Machine-learning estimates, not calculations

| Formula | Space group | System | Functional | Remark | E(+1/0) − E_VBM [eV] |
|---|---|---|---|---|---|
| monoclinic HfO2 | P21/c | substitutional tungsten on the hafnium sublattice paired with a lithium interstitial | ML-predicted HSE06 | shallow levels aren't counted | 4.51 |